Rough figures, taken from calculations and perturbed at random

Nitrogen at the oxygen position neighboring fluorine at the oxygen position (NO–FO) in o-HfO$_{2}$ (Pca2$_{1}$, #29) was studied in approximate HSE06, where its binding energy (positive if they attract) (Fermi level at the conduction band's bottom) equals 0.06 eV. Within approximate HSE06, B on Si's site next to Ge on Si's site in β-Si3N4 (P63/m) is found to have a binding energy (positive if they attract) (B_Si(-1) + Ge_Si(0) → B_Si–Ge_Si(-1)) of 0.64 eV. Within approximate HSE06, hydrogen at an interstitial site neighboring yttrium at the zirconium position (H$_{\mathrm{i}}$–Y$_{\mathrm{Zr}}$) in baddeleyite (ZrO$_{2}$) is found to have a transition level above valence band (+1/0) of 0.41 eV. Within approximate HSE06, an oxygen monovacancy (VO) in low quartz (SiO$_{2}$) is found to have a transition level above valence band (0/-1) of 7.71 eV.